Properties predicted by machine learning for materials that may not exist (not simulated directly).

Q: What does ML-r2SCAN meta-GGA give for a solid solution of arsenic in platinum at a temperature of 500 K?
A: The intergranular segregation free energy is -0.74 eV.

Task: estimate the ML-r2SCAN meta-GGA result for Ta in Ni at 450 K.
Answer: intergranular segregation free energy -0.52 eV

Q: What does ML-r2SCAN meta-GGA give for a solid solution of chromium in copper at a temperature of 850 K?
A: The intergranular segregation free energy is -0.30 eV.

Q: What does ML-r2SCAN meta-GGA give for a solid solution of manganese in nickel at a temperature of 900 K?
A: The intergranular segregation free energy is -0.21 eV.

Q: What does ML-r2SCAN meta-GGA give for a solid solution of boron in nickel at a temperature of 600 K?
A: The intergranular segregation free energy is -1.62 eV.

Q: What does ML-r2SCAN meta-GGA give for a solid solution of barium in aluminum at a temperature of 550 K?
A: The intergranular segregation free energy is -2.25 eV.

Task: estimate the ML-r2SCAN meta-GGA result for a solid solution of yttrium in tungsten at a temperature of 450 K.
Answer: intergranular segregation free energy -1.87 eV

Task: estimate the ML-r2SCAN meta-GGA result for Mn in Ta at 600 K.
Answer: intergranular segregation free energy -0.70 eV

Task: estimate the ML-r2SCAN meta-GGA result for a solid solution of ruthenium in iridium at a temperature of 650 K.
Answer: intergranular segregation free energy -0.07 eV

Task: estimate the ML-r2SCAN meta-GGA result for a solid solution of potassium in iridium at a temperature of 650 K.
Answer: intergranular segregation free energy -2.11 eV

Task: estimate the ML-r2SCAN meta-GGA result for a solid solution of strontium in cobalt at a temperature of 550 K.
Answer: intergranular segregation free energy -2.00 eV

Q: What does ML-r2SCAN meta-GGA give for Tl in Al at 750 K?
A: The intergranular segregation free energy is -0.74 eV.

Q: What does ML-r2SCAN meta-GGA give for a solid solution of magnesium in tungsten at a temperature of 500 K?
A: The intergranular segregation free energy is -0.80 eV.

Task: estimate the ML-r2SCAN meta-GGA result for a solid solution of tellurium in molybdenum at a temperature of 800 K.
Answer: intergranular segregation free energy -1.32 eV

Q: What does ML-r2SCAN meta-GGA give for a solid solution of carbon in ruthenium at a temperature of 600 K?
A: The intergranular segregation free energy is -1.07 eV.

Q: What does ML-r2SCAN meta-GGA give for a solid solution of chromium in tantalum at a temperature of 800 K?
A: The intergranular segregation free energy is -0.61 eV.

Q: What does ML-r2SCAN meta-GGA give for a solid solution of iron in copper at a temperature of 650 K?
A: The intergranular segregation free energy is -0.14 eV.

Task: estimate the ML-r2SCAN meta-GGA result for Ge in Cu at 550 K.
Answer: intergranular segregation free energy -0.39 eV

Task: estimate the ML-r2SCAN meta-GGA result for a solid solution of germanium in copper at a temperature of 450 K.
Answer: intergranular segregation free energy -0.40 eV

Task: estimate the ML-r2SCAN meta-GGA result for a solid solution of germanium in cobalt at a temperature of 850 K.
Answer: intergranular segregation free energy -0.32 eV

Q: What does ML-r2SCAN meta-GGA give for a solid solution of boron in ruthenium at a temperature of 650 K?
A: The intergranular segregation free energy is -1.65 eV.

Q: What does ML-r2SCAN meta-GGA give for Bi in Cu at 900 K?
A: The intergranular segregation free energy is -1.00 eV.

Task: estimate the ML-r2SCAN meta-GGA result for a solid solution of sulfur in copper at a temperature of 750 K.
Answer: intergranular segregation free energy -0.95 eV

Q: What does ML-r2SCAN meta-GGA give for a solid solution of potassium in platinum at a temperature of 400 K?
A: The intergranular segregation free energy is -1.37 eV.

Task: estimate the ML-r2SCAN meta-GGA result for Br in Ru at 450 K.
Answer: intergranular segregation free energy -1.62 eV

Q: What does ML-r2SCAN meta-GGA give for Be in Au at 750 K?
A: The intergranular segregation free energy is -0.52 eV.

Task: estimate the ML-r2SCAN meta-GGA result for a solid solution of lanthanum in aluminum at a temperature of 650 K.
Answer: intergranular segregation free energy -1.80 eV

Q: What does ML-r2SCAN meta-GGA give for a solid solution of rhenium in nickel at a temperature of 650 K?
A: The intergranular segregation free energy is -0.16 eV.

Task: estimate the ML-r2SCAN meta-GGA result for a solid solution of manganese in rhodium at a temperature of 600 K.
Answer: intergranular segregation free energy -0.13 eV

Q: What does ML-r2SCAN meta-GGA give for a solid solution of tantalum in palladium at a temperature of 850 K?
A: The intergranular segregation free energy is -0.03 eV.

Q: What does ML-r2SCAN meta-GGA give for a solid solution of carbon in ruthenium at a temperature of 450 K?
A: The intergranular segregation free energy is -1.09 eV.

Task: estimate the ML-r2SCAN meta-GGA result for a solid solution of sodium in palladium at a temperature of 600 K.
Answer: intergranular segregation free energy -0.24 eV